These notes report only estimates from a machine-learned model of what the named methods would give, not calculations or measurements. Some random noise has been added.

The predicted interstitial trapping energy (energy before capture minus energy after, neutral charge states throughout) for interstitial Co attached to the dopant-decorated vacancy Ga3V in diamond-cubic germanium, using ML-predicted HSE06, is about 2.7 eV.
Our ML-predicted r2SCAN estimate of the energy of segregation (dopant at the optimal interface site minus dopant in the semiconductor) for a single B atom replacing Si sitting between the YB12 film and the Si (110) surface (remark: an idealized interface) is about -0.6 eV.
If ML-predicted HSE06 is used for the Vac_O-Ti_i associate in cuprite Cu2O, the resulting Eb for neutral pair from neutral constituents (isolated defects minus complex) is about 0.98 eV.
ML-predicted HSE06 E_bind for neutral defects (> 0 is attractive) for In on Sn's site next to P on O's site in rutile SnO2 (P42/mnm): about 0.9 eV.
Within the ML-predicted r2SCAN+rVV10 approximation, the interfacial work of separation (both surfaces relaxed, impurity retained by the one that binds it more strongly) for Rh (111) on LiNbO3 (11-20) (lithium niobate type) with an amount of B equivalent to 1/4 ML trapped beneath the film (remark: this method failed a lab check: a work of adhesion's change between two substrates) takes the value about 1.7 J/m2.
